crystal & space group & functional & shear modulus [GPa] \\
\hline
LiY$_2$TiON$_3$ & R3m & ML-r²SCAN+rVV10 & 85 \\
MoGe$_{15}$(CN$_2$)$_8$N$_{16}$ & P1 & ML-r²SCAN & 26.6 \\